Machine-learning estimates, not calculations

## wurtzite aluminum nitride, migration of the Cr interstitial, +2 charge state
ML-predicted r2SCAN results
migration barrier: 2.31 eV

## beta-gallium oxide, Mn-Si pair (Mn_{i}–Si_{Ga})
surrogate HSE06 results
remark: shallow levels aren't counted
(+3/+2) triple donor level above the valence band: 2.27 eV